crystal & functional & free energy of solute segregation to grain boundaries [eV] \\
\hline
Mn dissolved in Ir at 500 K & ML-r²SCAN & -0.17 \\
F in Au at 700 K & ML-r²SCAN & -0.44 \\